Properties predicted by machine learning for known or invented materials (not calculations).

We ran ML-HSE on interstitial As in GaAs (space group P42/mnm) (remark: further charges may be stable) and found that its transition level above valence band (0/-1) is 0.81 eV.
When Sc8Cr3P3Se3N2 (space group R-3m) is calculated with ML-r²SCAN, the bulk modulus is 107 GPa.
We ran ML-r2SCAN+rVV10 with HSE06 band edges on Fm-3m BaS(100) on P4/nmm LaOBr(001) and found that its valence offset (film less substrate) is 2.73 eV.
When As1 Ba1 Ga1 O1 (space group P6$_{3}$mc, no. 186) is calculated with ML-HSE, the electronic permittivity is 7.01.
When Ba2 Ga3 W1 (space group Pmm2, no. 25) is calculated with ML-r²SCAN, the shear modulus is 24.9 GPa.
We ran ML-r²SCAN on Pd1 Ta3 (space group Pm$\bar{3}$n, no. 223) and found that its estimated band gap is 0.00 eV.
When Hf11 N16 Zr1 (space group Imm2, no. 44) is calculated with ML-r2SCANh, the estimated band gap is 1.95 eV.
When Cu1 Hf1 Zn1 Zr1 (space group P4mm, no. 99) is calculated with ML-r²SCAN, the formation energy is -0.16 eV per atom.
When monolayer SnSe on Zn(10-10) is calculated with ML-r2SCAN+rVV10, the unrelaxed work of separation is 0.57 J/m².
We ran ML-r2SCAN+U on Cr1 N1 O4 Pb1 (space group Pnma, no. 62) (at T = 300 K) and found that its isotopically pure lattice thermal conductivity is 1.19 W/(m K).
We ran ML-r2SCAN, quasi-harmonic to first order on Na2Pt(SeO3)2 (space group C2/m) and found that its mean linear thermal expansion at 300 K by r2SCAN is 17.5 10⁻⁶/K.
When SbP3Se6 (space group P21/m) is calculated with ML-r2SCAN and r2SCAN+rVV10, the electronic permittivity is 13.6.
When ZrNbN2 (space group I41/amd) is calculated with ML-r²SCAN, the formation energy is -1.54 eV per atom.
When Al2 Cu1 O4 Tl1 (space group P4mm, no. 99) is calculated with ML-r²SCAN, the shear modulus is 33.4 GPa.
We ran ML-r²SCAN on magnesium in silver at 900 K and found that its free energy of segregation to grain boundaries is -0.13 eV.
When amorphous Zr40B36Co13C11 is calculated with ML-r²SCAN (remark: a learned potential made the glass; the modulus is about 15% above a fully relaxed glass's), the Young's modulus is 178 GPa.